Machine-learning estimates, not calculations

I4/m Ti4O5(100) on Pm-3n Cr3Si(100) / ML-estimated r2SCAN+rVV10 / work per unit area to separate the interface into two free surfaces: 3.35 J/m^2